TaTi<sub>4</sub>NbNi<sub>2</sub>S<sub>12</sub> [R3] / ML-r²SCAN / shear modulus of elasticity 50 GPa
(SeF<sub>3</sub>)(BF<sub>4</sub>) [Pnma] / ML-r²SCAN / shear modulus of elasticity 7 GPa
KZnAlAs<sub>2</sub>(001) surface [Pnma] / ML-r2SCAN+rVV10 / surface energy σ 0.6 J/m^2
monolayer MoSi2N4 on Zn(10-10) / ML-r2SCAN+rVV10 with HSE06 band edges (remark: this method failed a lab check) / n-type Schottky barrier height 0.6 eV
β-(In<sub>x</sub>Ga<sub>1−x</sub>)<sub>2</sub>O<sub>3</sub> (x = 0.25)/β-(Al<sub>x</sub>Ga<sub>1−x</sub>)<sub>2</sub>O<sub>3</sub> (x = 0.125) heterojunction on β-Y<sub>0.75</sub>Lu<sub>1.25</sub>O<sub>3</sub>(001) / an ML model of a dielectric-dependent hybrid + SOC (remark: this method failed a lab check) / valence band offset E<sub>v</sub>(first layer) − E<sub>v</sub>(second layer) 0.0 eV
Cu<sub>2</sub>NiSi(100) surface [Pma2] / ML-r²SCAN / work function 4.9 eV
Cu3Au(111) on BaO(001) (rock salt structure) / ML-r2SCAN+rVV10 (remark: this method failed a lab check) / ideal work of separation 0.8 J/m^2
YNaZnF6 [P-31c] / ML-r²SCAN / conduction-band effective mass 0.6 m_0
Cs8TlPb6PuO12 [R3] / ML-HSE / formation energy -1.4 eV/atom
ordered Sn<sub>0.5</sub>Ge<sub>0.5</sub>Te [Cc] / ML-r²SCAN / conduction-band effective mass 0.21 m_0
GaP<sub>1−x</sub>Sb<sub>x</sub> (x = 0.8125)/In<sub>x</sub>Al<sub>1−x</sub>Sb (x = 0.0625) heterojunction on GaSb(110) / ML-HSE06 + SOC (remark: this method failed a lab check) / conduction band offset E<sub>c</sub>(second layer) − E<sub>c</sub>(first layer) 0.7 eV
Y<sub>0.6</sub>Nb<sub>0.4</sub>O<sub>1.9</sub> deposited on 4H-SiC / ML-r2SCAN with hybrid band edges (remark: a learned potential made the glass; this method failed a lab check) / conduction band discontinuity (insulator relative to the semiconductor) -0.2 eV